Approximate values from a learned model for real and hypothetical materials (not first-principles results).

[ML-HSE06 + spin-orbit coupling] In0.3125Al0.6875N/Al0.5625Ga0.4375N heterostructure, (10−10) orientation, at the in-plane lattice constant of ZnO (remark: this method failed a lab check): electron barrier from the first layer into the second = 0.69 eV
[ML-r2SCAN+rVV10 with HSE06 band edges] P4/mbm RbAlF4(001) on P-1 HfZrO4(001) [baddeleyite (001)]: valence offset (film less substrate) = 0.54 eV